ML-r2SCAN meta-GGA gives Ag2CuAl (Pmm2) an ε$_{2}$ at 1.5 eV excluding the intraband (Drude) term of 14.1.

ML-r2SCAN meta-GGA predicts that CaB4N5Li (P21/c) has a magnetization M of 0.000 μ_B/atom.

ML-r2SCAN meta-GGA predicts that trigonal Rb$_{3}$NaTe$_{2}$O$_{8}$ (P$\bar{3}$m1, #164) has an effective hole mass parallel to the ab plane of 9.6 m_e.

ML-r2SCAN meta-GGA gives tetragonal intermetallic PtAgAu$_{6}$ (P4/mmm, #123) a root-mean-square Fermi velocity of 10.3 ×10⁵ m/s.